Values estimated by a neural network.

| formula | functional | unrelaxed work of separation [J/m²] |
|---|---|---|
| 1L-Bi2Te3 contacted by Ru(10-10) | ML-r²SCAN+rVV10 | 3.3 |
| 1L-Bi2Te3 contacted by Cd(0001) | ML-r²SCAN+rVV10 | 0.5 |
| 1L-α-In2Se3 (tetrahedral In down) contacted by Pb(100) | ML-r²SCAN+rVV10 | 0.3 |
| 1L-α-In2Se3 (tetrahedral In down) contacted by IrTe2 | ML-r²SCAN+rVV10 | 0.3 |
| 1L-Bi2Se3 contacted by TiC(100) | ML-r²SCAN+rVV10 | 0.4 |
| 1L-GaTe contacted by Co(0001) | ML-r²SCAN+rVV10 | 1.0 |
| 1L-α-In2Se3 (octahedral In down) contacted by Cd(0001) | ML-r²SCAN+rVV10 | 0.6 |
| 1L-WS2 contacted by VN(100) | ML-r²SCAN+rVV10 | 0.6 |
| monolayer PtS2 on Hf(0001) | ML-r²SCAN+rVV10 | 4.9 |
| monolayer α-In2Se3 (octahedral In down) on In(101) | ML-r²SCAN+rVV10 | 0.5 |
| 1L-ZrSe2 contacted by Co(10-10) | ML-r²SCAN+rVV10 | 1.3 |
| 1L-BiOI contacted by Os(10-10) | ML-r²SCAN+rVV10 | 0.8 |
| 1L-GaS contacted by Pb(110) | ML-r²SCAN+rVV10 | 0.3 |
| monolayer Bi2Te3 on As(01-12) | ML-r²SCAN+rVV10 | 0.3 |
| 1L-SnSe2 contacted by TaSe2 | ML-r²SCAN+rVV10 | 0.2 |
| 1L-SnS2 contacted by VSe2 | ML-r²SCAN+rVV10 | 0.2 |
| 1L-HfSe2 contacted by Pt(100) | ML-r²SCAN+rVV10 | 1.5 |
| 1L-PdS2 contacted by Zn(10-10) | ML-r²SCAN+rVV10 | 0.4 |
| monolayer PbI2 on TiN(100) | ML-r²SCAN+rVV10 | 0.4 |
| monolayer WSi2N4 on TaN(110) | ML-r²SCAN+rVV10 | 1.1 |
| 1L-MoSi2N4 contacted by Co(10-10) | ML-r²SCAN+rVV10 | 0.6 |
| 1L-HfSe2 contacted by Ni(100) | ML-r²SCAN+rVV10 | 1.3 |
| 1L-PdSe2 contacted by CuZn(110) | ML-r²SCAN+rVV10 | 1.9 |
| 1L-PbI2 contacted by ZrSiTe | ML-r²SCAN+rVV10 | 0.2 |